At the ML-r2SCAN+rVV10 level, Y$_{2}$Pd$_{4}$As$_{3}$Sb (space group P-4m2, tetragonal) shows a VLT (10 nm film) of 29.7 %. At the ML-r²SCAN level, Si$_{5}$C$_{4}$ (space group P-4m2, tetragonal) shows a Young modulus of 390 GPa.